{"compound": "zinc orthotitanate", "space_group": "P4322", "system": "titanium-site rhodium (RhTi)", "method": "ML-r2SCAN with HSE06 band edges", "remark": "further charges may be stable", "transition level above valence band (+1/0) [eV]": 1.21}